Estimates, from a fitted model

Columns: ML-estimated band gap [eV]; ML-estimated Debye temperature θ_D [kelvins]
Al$_{0.77}$In$_{0.23}$As$_{0.8}$Sb$_{0.2}$, 1.70 320
Ca$_{0.9}$Hg$_{0.1}$O (space group P6$_{3}$mc), 4.62 507
V$_{0.03}$Te$_{2.97}$As$_{2}$, 0.66 178
KGeTe$_{5}$As, 0.84 145
Si$_{4}$P$_{4}$Ir, 1.84 531
Nd$_{8}$Sb$_{2}$S$_{15}$, 2.08 277
Ag$_{3}$Nb$_{9}$(TeO$_{8}$)$_{4}$, 2.96 356
BaLa2Se4 (space group Pnma), 2.25 217